These calculated values have been blurred a little, so none is exact.

In approximate PBE0, the binding energy of the complex (energy released on pairing) for (Mg(Si)–Mg(Si)) (q = -1) formed from Mg(Si) (q = -1) + Mg(Si) (q = 0) associated with Mg on Si's site next to Mg on Si's site in beta-Si3N4 (P63/m) (remark: the host may rearrange around Mg_Si–Mg_Si(-1)) is 1.30 eV.
Property: binding energy of the complex (energy released on pairing) for (F(O)–V(O)) (q = +3) formed from F(O) (q = +1) + V(O) (q = +2); system: the fluorine–vacancy complex (F(O)–V(O)) in rhombohedral perovskite lanthanum aluminum oxide; approximate r²SCAN value: -0.48 eV.
The approximate r²SCAN value of the binding energy of the complex (energy released on pairing) for (Ga(In)–V(In)) (q = +1) formed from Ga(In) (q = 0) + V(In) (q = +1) for the gallium–vacancy complex (Ga(In)–V(In)) in bixbyite indium sesquioxide (remark: the host may rearrange around Ga_In–v_In(+1); the host may rearrange around v_In(+1)) is 0.2 eV.
The approximate HSE functional places the binding energy of the complex (energy released on pairing) for Fermi energy at the conduction band edge for the carbon–oxygen complex (C(Si)–O(C)) in beta-carborundum at about 2.10 eV.
The predicted binding energy of the complex (energy released on pairing) for (N(O)–N(O)) (q = +6) formed from N(O) (q = +2) + N(O) (q = +4) for the nitrogen–nitrogen complex (N(O)–N(O)) in baddeleyite-type hafnium dioxide (remark: N_O–N_O(+6) may not be converged), using approximate HSE, is 1.6 eV.
Note on the magnesium–oxygen complex (Mg(Ga)–O(As)) in ZB gallium monoarsenide: binding energy of the complex (energy released on pairing) for (Mg(Ga)–O(As)) (q = 0) formed from Mg(Ga) (q = -1) + O(As) (q = +1) with approximate HSE is 1.38 eV.
